ML estimates for materials that may not exist:

According to ML-r2SCAN+rVV10, the As2 Ba1 Mg1 Sn1 (110) surface (space group Cmc2₁) has a surface energy of 0.62 J/m2. At the ML-r2SCAN meta-GGA level, the Ta₃Lu/HfO₂ interface (remark: a learned potential made the glass; this method failed a lab check) shows an effective work function of 3.42 eV. At the ML-r2SCAN+rVV10 level, non-crystalline B-Y-O-N (cation ratio B:Y = 53:47, N/(N+O) = 0.29) (remark: a learned potential made the glass) shows a Young's modulus of 93 GPa. According to ML-r2SCAN+rVV10 with HSE06 band edges, a RbCaF₃(110)/Ba₄Ta₂O₉(0001) stack, coincidence cell 2 has a valence offset (film less substrate) of -3.83 eV.